Q: What does ML-r2SCAN+rVV10 give for F4̄3m ZnTe(110) grown on F4̄3m YNiSb(110), lattice match 2 (remark: this method failed a lab check)?
A: The work of interfacial separation is 1.55 J/m^2.

Q: What does ML-r2SCAN+rVV10 give for Pnma BaCu₂S₂(101) grown on R3̄m Sr₃V₂O₈(0001) (remark: this method failed a lab check)?
A: The work of interfacial separation is 0.94 J/m^2.

Task: estimate the ML-r2SCAN+rVV10 result for P4/mmm FePt(001) grown on Fm3̄m Au(100), lattice match 3 (remark: this method failed a lab check).
Answer: work of interfacial separation 3.71 J/m^2

Q: What does ML-r2SCAN+rVV10 give for I4₁/amd HfSiO₄(100) grown on F4̄3m LiZnP(110) (remark: this method failed a lab check)?
A: The work of interfacial separation is 1.09 J/m^2.

Q: What does ML-r2SCAN+rVV10 give for R3c LiTaO₃(112̄0) grown on Pm3̄m CsPbF₃(110) (remark: this method failed a lab check)?
A: The work of interfacial separation is 1.04 J/m^2.

Task: estimate the ML-r2SCAN+rVV10 result for P-1 HfZrO4(101) [baddeleyite (-101)] on P6/mmm SrAg5(11-21) (remark: this method failed a lab check).
Answer: work of interfacial separation 1.28 J/m^2

Q: What does ML-r2SCAN+rVV10 give for P6̄m2 LiPd(101̄0) grown on P4̄m2 InGaSb₂(100) [zincblende (110)] (remark: this method failed a lab check)?
A: The work of interfacial separation is 2.00 J/m^2.

Task: estimate the ML-r2SCAN+rVV10 result for Cmcm Ta₃N₅(001) grown on C2/m Y₂Si₂O₇(110) (remark: this method failed a lab check).
Answer: work of interfacial separation 1.69 J/m^2

Task: estimate the ML-r2SCAN+rVV10 result for P6222 NbGe2(10-10) on Cmcm AgCuS(010) (remark: this method failed a lab check).
Answer: work of interfacial separation 1.79 J/m^2

Q: What does ML-r2SCAN+rVV10 give for Fm3̄m KF(100) grown on F4̄3m AlP(100) (remark: this method failed a lab check)?
A: The work of interfacial separation is 0.85 J/m^2.

Task: estimate the ML-r2SCAN+rVV10 result for Pmmn CuTe(001) grown on I4/mcm CuAl₂(110) (remark: this method failed a lab check).
Answer: work of interfacial separation 0.68 J/m^2

Task: estimate the ML-r2SCAN+rVV10 result for F-43m CdSe(110) on P-4m2 AlGaAs2(100) [zincblende (110)] (remark: this method failed a lab check).
Answer: work of interfacial separation 1.18 J/m^2

Q: What does ML-r2SCAN+rVV10 give for Pmc2₁ ScAlN₂(100) [wurtzite (11-20)] grown on Fm3̄m ThP(100) (remark: this method failed a lab check)?
A: The work of interfacial separation is 1.56 J/m^2.

Task: estimate the ML-r2SCAN+rVV10 result for P312 SrGeTeO₆(112̄2) grown on P6₃/mmc BP(0001) (remark: this method failed a lab check).
Answer: work of interfacial separation 1.00 J/m^2

Q: What does ML-r2SCAN+rVV10 give for P6̄m2 MoP(101̄1) grown on F4̄3m GaAs(100) (remark: this method failed a lab check)?
A: The work of interfacial separation is 2.44 J/m^2.

Q: What does ML-r2SCAN+rVV10 give for Cmcm SrSn(010) on R-3m SrSn2As2(0001), fit 2 (remark: this method failed a lab check)?
A: The work of interfacial separation is 0.65 J/m^2.

Task: estimate the ML-r2SCAN+rVV10 result for Pbcn Mo₂C(010) grown on P1̄ In₄Sn₃O₁₂(001) (remark: this method failed a lab check).
Answer: work of interfacial separation 2.97 J/m^2

Task: estimate the ML-r2SCAN+rVV10 result for Fm3̄m Ag(111) grown on P6₃/mmc Tl(0001) (remark: this method failed a lab check).
Answer: work of interfacial separation 1.48 J/m^2

Task: estimate the ML-r2SCAN+rVV10 result for Pm3̄m NbRh₃(100) grown on Fd3̄m MgIn₂S₄(100) (remark: this method failed a lab check).
Answer: work of interfacial separation 2.79 J/m^2

Task: estimate the ML-r2SCAN+rVV10 result for Pnma PtSi(011) grown on F4̄3m AlAs(110) (remark: this method failed a lab check).
Answer: work of interfacial separation 1.40 J/m^2

Q: What does ML-r2SCAN+rVV10 give for Pmmn CrSBr(001) grown on I4/mmm BaO₂(001) (remark: this method failed a lab check)?
A: The work of interfacial separation is 0.29 J/m^2.

Q: What does ML-r2SCAN+rVV10 give for I4₁/amd BaCu₂O₂(001) grown on Fd3̄m Ge(111) (remark: this method failed a lab check)?
A: The work of interfacial separation is 1.50 J/m^2.

Task: estimate the ML-r2SCAN+rVV10 result for I4̄2m Cu₂ZnGeSe₄(101) grown on I4̄ BPO₄(100) (remark: this method failed a lab check).
Answer: work of interfacial separation 0.22 J/m^2

Task: estimate the ML-r2SCAN+rVV10 result for Fm3̄m Ba₂MgWO₆(110) grown on I4/mmm Sr₂TiO₄(001) (remark: this method failed a lab check).
Answer: work of interfacial separation 0.80 J/m^2